{"formula": "MoHI2", "sg": "No. 160", "xc": "ML-r2SCAN+rVV10", "cohesive energy [eV/atom]": 3.08}
{"formula": "gold platinum fluoride AuPt6F2", "sg": "No. 12", "xc": "ML-r²SCAN", "cohesive energy [eV/atom]": 4.58}
{"formula": "Sr2MnNi3Si4", "sg": "P-4m2", "xc": "ML-r²SCAN", "cohesive energy [eV/atom]": 4.42}
{"formula": "La4P2I3", "sg": "No. 164", "xc": "ML-r2SCAN+rVV10", "cohesive energy [eV/atom]": 4.93}
{"formula": "scandium europium selenide ScEu6Se8", "sg": "No. 147", "xc": "ML-r2SCAN+rVV10", "cohesive energy [eV/atom]": 4.90}
{"formula": "zirconium tungsten rhenium nitride Zr2WRe5N12", "sg": "No. 166", "xc": "ML-r²SCAN", "cohesive energy [eV/atom]": 6.28}
{"formula": "Ta4Cr2Ge3N3", "sg": "No. 15", "xc": "ML-r²SCAN", "cohesive energy [eV/atom]": 6.02}
{"formula": "titanium manganese silicide TiMn3Si2", "sg": "No. 59", "xc": "ML-r²SCAN", "cohesive energy [eV/atom]": 4.37}
{"formula": "calcium gold arsenide Ca6Au2As", "sg": "No. 58", "xc": "ML-r²SCAN", "cohesive energy [eV/atom]": 3.19}
{"formula": "Ti4ZnC2Pb", "sg": "No. 187", "xc": "ML-r²SCAN", "cohesive energy [eV/atom]": 5.40}
{"formula": "Cs2HfZrSe2S4", "sg": "P21/c", "xc": "ML-r2SCAN+rVV10", "cohesive energy [eV/atom]": 4.76}
{"formula": "tungsten selenide W10Se19", "sg": "No. 44", "xc": "ML-r2SCAN+rVV10", "cohesive energy [eV/atom]": 5.26}
{"formula": "yttrium molybdenum oxide Y2Mo3O12", "sg": "No. 70", "xc": "ML-r²SCAN", "cohesive energy [eV/atom]": 6.22}
{"formula": "NaLiNb2Te4", "sg": "P-3m1", "xc": "ML-r²SCAN", "cohesive energy [eV/atom]": 3.84}
{"formula": "lanthanum manganese tantalum nitride La2MnTaN5", "sg": "No. 36", "xc": "ML-r²SCAN", "cohesive energy [eV/atom]": 6.02}
{"formula": "Mo4OS7", "sg": "No. 156", "xc": "ML-r²SCAN", "cohesive energy [eV/atom]": 4.95}
{"formula": "YZn7In4Ga2Ag5", "sg": "No. 146", "xc": "ML-r²SCAN", "cohesive energy [eV/atom]": 2.36}
{"formula": "YHBC", "sg": "No. 129", "xc": "ML-r²SCAN", "cohesive energy [eV/atom]": 5.64}
{"formula": "RaCu4Ag2SeO3", "sg": "R3m", "xc": "ML-r²SCAN", "cohesive energy [eV/atom]": 3.83}
{"formula": "Au6PtAs2", "sg": "P-62m", "xc": "ML-r2SCAN+rVV10", "cohesive energy [eV/atom]": 3.78}
{"formula": "ordered Zn0.5Mg2.5Sr2", "sg": "No. 123", "xc": "ML-r²SCAN", "cohesive energy [eV/atom]": 1.73}
{"formula": "TiAg4Cu5", "sg": "F-43m", "xc": "ML-r²SCAN", "cohesive energy [eV/atom]": 3.49}
{"formula": "CsAgPO2Se", "sg": "C2/m", "xc": "ML-r²SCAN", "cohesive energy [eV/atom]": 4.01}
{"formula": "rubidium bismuth actinium selenide Rb3Bi2AcSe6", "sg": "No. 12", "xc": "ML-r2SCAN+rVV10", "cohesive energy [eV/atom]": 3.63}